Machine-learning estimates, not calculations

a film of ThS2(011) on CuBSe2(110) was studied in surrogate r2SCAN+rVV10, where its ideal work of separation equals 0.73 J m⁻².
Within surrogate r2SCAN+rVV10, La(001) deposited on LaGaO3(100) (orthorhombic perovskite structure) (remark: this method failed a lab check: a work of adhesion's change between two substrates) is found to have an ideal work of separation of 2.16 J m⁻².